| formula | space group | functional | result |
|---|---|---|---|
| Mo2SnCoO8 | Immm, no. 71 | ML-HSE06, on the structure from r2SCAN+U | ε_inf 5.9 |
| VNiRb2F7 | Imma, no. 74 | ML-hybrid DFT (HSE06) | ε_inf 2.2 |
| Ga2ZnS4 | P1, no. 1 | ML-DFT (r2SCAN) | ε∞ (r2SCAN) 5.4 |
| Na5SbO5 | C2/m, no. 12 | ML-DFT (r2SCAN) | ε∞ (r2SCAN) 2.9 |
| TiFeGaIrO6 | Pmn2_1, no. 31 | ML-HSE06, on the structure from r2SCAN | ε∞ (HSE06) 5.9 |
| RuSe2 | Pnnm, no. 58 | ML-DFT (r2SCAN) | ε_inf 16 |
| N2TeS2 | C2/m, no. 12 | ML-hybrid DFT (HSE06) | ε_inf 8 |
| HgAl2Te4 | I-4 | ML-hybrid DFT (HSE06) | ε_inf 7.9 |
| HfPb2O4 | Aea2, no. 41 | ML-r2SCAN and PBEsol+U | ε_inf 5.8 |
| ScGeTaO6 | P4_2nm, no. 102 | ML-DFT (r2SCAN) | ε∞ (r2SCAN) 4.7 |
| Ga3Mg2LuB2O11 | P2_1/m, no. 11 | ML-DFT (r2SCAN) | ε_inf 3.4 |
| Ag2KPSe4 | Ama2, no. 40 | ML-DFT (r2SCAN) | ε∞ (r2SCAN) 6.1 |
| Cd5Te4Se | I-4 | ML-DFT (r2SCAN) | ε∞ (r2SCAN) 7.3 |
| Sr2GaPO8H4 | I-4, no. 82 | ML-DFT (r2SCAN) | ε_inf 2.7 |
| Mo3S4O2F6 | P-31m, no. 162 | ML-hybrid DFT (HSE06) | ε_inf 4.1 |
| SnGdVO6 | P4_2nm, no. 102 | ML-hybrid DFT (HSE06) | ε_inf 5.2 |
| Sn4GeO6 | Cc, no. 9 | ML-DFT (r2SCAN) | ε∞ (r2SCAN) 5.3 |
| Ra3HfSnAt6Pd | P1 | ML-hybrid DFT (HSE06) | ε_inf 6.5 |
| CoSn2Si2O7 | P-42_1m, no. 113 | ML-HSE06, on the structure from r2SCAN+U | ε_inf 3.7 |
| GaV2NbTi2O13 | I-42m, no. 121 | ML-DFT (r2SCAN) | ε_inf 5.8 |
| SrBi4Te7 | P-3m1 | ML-DFT (r2SCAN) | ε∞ (r2SCAN) 17 |
| Ca3Zn2Te5 | C2, no. 5 | ML-DFT (r2SCAN) | ε∞ (r2SCAN) 6.1 |
| C31H24N9O | P1, no. 1 | ML-DFT (r2SCAN) | ε∞ (r2SCAN) 3.3 |
| Al3SiCN3 | Pmn21 | ML-DFT (r2SCAN) | ε_inf 4.7 |
| Rb2SbF5 | Cmcm | ML-hybrid DFT (HSE06) | ε_inf 2.2 |
| Ba15Si10Mo2O41 | P-1, no. 2 | ML-r2SCAN+U and HSE06 | ε_inf 3.0 |
| GeSb12O20 | I23, no. 197 | ML-DFT (r2SCAN) | ε_inf 5.4 |
| PtCs2Cl4 | P4/mmm, no. 123 | ML-hybrid DFT (HSE06) | ε_inf 2.6 |
| CuLa3O6 | P-1, no. 2 | ML-DFT (r2SCAN) | ε_inf 5.3 |
| LaBi3B4O12 | P-1, no. 2 | ML-DFT (r2SCAN) | ε_inf 4.2 |
| Co3NbLi4Sr3N6 | P-1, no. 2 | ML-DFT (r2SCAN) | ε_inf 9 |
| TbRb3F6 | Fm-3m, no. 225 | ML-hybrid DFT (HSE06) | ε_inf 1.9 |